Surrogate-model predictions for materials that may not exist (not calculations)

InBiP₇IrRh₃ (space group Immm, #71) / ML-r²SCAN / lowest plasmon energy: 20 eV